LaZn$_{5}$(0001)/CaMoO$_{4}$(001) | ML-r2SCAN+rVV10 (remark: this method failed a lab check) | work of separation: 0.94 J/m²
YAg(100)/TiS$_{3}$(001) | ML-r2SCAN+rVV10 (remark: this method failed a lab check) | work of separation: 4.00 J/m²